Crystal & Space group & Case & Theory & Remark & Result \\
\hline
calcium magnesium tungstate & P2$_1$/c & Li$_\text{Mg}$ & ML-r2SCAN with HSE06 band edges & further charges may be stable & acceptor level (−/0) above E$_v$ 1.11 eV \\
B3 Ga3 Nb1 P6 S27 & P222 & - & ML-r2SCAN+rVV10 & - & hole effective mass m$_h$* 7.0 m_e \\
kagome CoSn(0001) on top of hexagonal ScB$_2$(10$\bar{1}$1) & - & - & ML-r2SCAN+rVV10 & this method failed a lab check & work of separation W$_{sep}$ 3.47 J/m^2 \\
C15 MgCu$_2$(110)/trigonal PtS$_2$(0001) & - & - & ML-r2SCAN+rVV10 with HSE06 band edges & this method failed a lab check & Schottky barrier height for electrons 0.57 eV \\
Cs1 Te2 Tm1(0001) surface & R$\bar{3}$m & - & ML-r2SCAN+rVV10 & 4f levels left out & ionization potential 1.55 eV \\
Cu1 K1 Pa1 S3 & Cmcm & - & ML-r2SCAN+rVV10 & without LO-TO splitting & highest Γ-point phonon frequency 321 cm⁻¹ \\
amorphous Si69La22Ta9 oxide & - & - & ML-DFT-r2SCAN & a learned potential made the glass & energy of formation (E$_{form}$) -3.10 eV per atom \\
FeIr3 & Pm-3m & neutral Fe vacancy, Fe-rich & ML-DFT-r2SCAN & - & ΔE$_f$ 2.37 eV \\
Lu$_3$Pb on top of a-SiO$_2$ & - & - & ML-DFT-r2SCAN & a learned potential made the glass & unrelaxed W$_{sep}$ 2.08 J/m^2 \\
Ge5 Mg6 & Ibam & - & ML-DFT-r2SCAN & - & plasma frequency 3.39 eV \\
W(K) alloy at 400 K & - & - & ML-DFT-r2SCAN & - & free energy change per solute atom on segregation from the bulk to grain boundaries -2.72 eV \\
interface of In$_{0.75}$Al$_{0.0625}$Ga$_{0.1875}$P with CdSe on InP(001) & - & - & ML-HSE06+SOC & this method failed a lab check & ΔE$_v$ (first layer relative to the second layer) 0.29 eV \\
Ca1 O3 Zn2 & Cmc2$_1$ & - & ML-HSE06+D3 & - & predicted energy band gap 3.55 eV \\
CuAu(101) deposited on CeO$_2$(111) (fluorite structure) & - & - & ML-r2SCAN+rVV10 & this method failed a lab check & work of separation W$_{sep}$ 1.03 J/m^2 \\
cubic Laves phase ScNi$_2$(110)/tetragonal CuGaSe$_2$(110) & - & - & ML-r2SCAN+rVV10 with HSE06 band edges & this method failed a lab check & Schottky barrier height for electrons 0.42 eV \\
Ba2 In1 Sc3 Se8 & P2$_1$2$_1$2$_1$ & - & ML-r2SCAN+rVV10 & - & elastic shear modulus 26.2 GPa \\
C2 Rh1 V1(201) surface & P4$_2$/mmc & - & ML-DFT-r2SCAN & - & surface energy σ 1.69 J/m^2 \\
tungsten & - & silicon dissolved at low concentration & ML-DFT-r2SCAN & - & E$_{sol}$ relative to the pure solute element 0.53 eV \\
Cl1 F6 Na3 Sr2 & R$\bar{3}$c & V$_\text{F}$ & ML-r2SCAN with HSE06 band edges & further charges may be stable & donor level (0/+) above E$_v$ 5.87 eV \\
interface of Al$_{0.125}$Ga$_{0.875}$As$_{0.375}$Sb$_{0.625}$ with Zn$_{0.8125}$Mg$_{0.1875}$Se$_{0.8125}$Te$_{0.1875}$ on Ge(001) & - & - & ML-HSE06+SOC & this method failed a lab check & ΔE$_c$ (second layer relative to the first layer) -0.11 eV \\
PtCoO$_2$ contact on AlP(110) & - & - & ML-r2SCAN with HSE06 band edges & this method failed a lab check & Schottky barrier height for electrons 0.89 eV \\
Ge1 Pt8 Sb2 & C2/m & - & ML-DFT-HSE06 & - & predicted energy band gap 0.00 eV \\
Br1 Cl2 Tl3 & Immm & - & ML-r2SCAN+rVV10 & - & m$_e$* 0.37 m_e \\
B2 Co1 Mo2 & P4/mbm & - & ML-DFT-r2SCAN & - & resistivity ρ at 300 K 32.3 micro-ohm cm \\
VIr on β-Ga2O3(100) & - & - & ML-r2SCAN with HSE06 band edges & this method failed a lab check & Schottky barrier height for electrons 0.41 eV \\
a-Ge$_{45}$S$_{15}$Se$_{14}$Te$_{26}$ & - & - & ML-r2SCAN with HSE06's shift & a learned potential made the glass; this method failed a lab check & predicted optical band gap E$_g$ from the Tauc plot 0.65 eV \\
Be1 C1 Nb3 & Cmcm & neutral V$_\text{C}$, C-rich & ML-DFT-r2SCAN & - & ΔE$_f$ 2.79 eV \\
two-layer Ta$_2$AgF$_{12}$ & - & - & ML-r2SCAN+rVV10 & this method failed a lab check & ideal work of separation 0.259 J/m^2 \\
Ru contact on AlGaN$_2$(0001) & - & - & ML-DFT-r2SCAN & - & interfacial energy σ 2.36 J/m^2 \\
interface of β-Al$_{1.25}$Ga$_{0.75}$O$_3$ with β-Ga$_2$O$_3$ on β-Al$_{0.5}$In$_{0.5}$GaO$_3$(010) & - & - & an ML model of a dielectric-dependent hybrid+SOC & this method failed a lab check & ΔE$_v$ (first layer relative to the second layer) -0.08 eV \\
Ni4Cu7Zn & P-1 & - & ML-DFT-r2SCAN & - & E$_f$ 0.00 eV per atom \\
Pm-3m KMgF3(100) on I23 Bi12GeO20(110) & - & - & ML-r2SCAN+rVV10 & this method failed a lab check & work of separation W$_{sep}$ 0.70 J/m^2 \\